Rough figures, taken from calculations and perturbed at random

formula; space group; case; theory; remark; result
hafnon, HfSiO4; -; P_Si-Ti_Hf pair; approximate HSE06; -; stabilization energy of the pair in P_Si(+1) + Ti_Hf(-1) → P_Si–Ti_Hf(0) 0.62 eV
hexagonal La2O3; P-3m1; complex of Al in place of one La atom and Al substituting for La; approximate HSE06; some electrons of Al_La–Al_La(-2) may be the host's own; 0/-2 level, VBM-referenced 5.27 eV
quartz (SiO2); P3221; Sn occupying one Si site directly beside substitutional B on the Si site; approximate HSE06; the host may rearrange around B_Si–Sn_Si(+1); binding energy of the pair in charge state +1 0.64 eV
monoclinic HfO2; -; La-on-Hf substitution in the first coordination shell of one Al atom in place of a host Hf atom; approximate HSE06; the host may rearrange around Al_Hf–La_Hf(0); binding energy, neutral complex from neutral partners 2.6 eV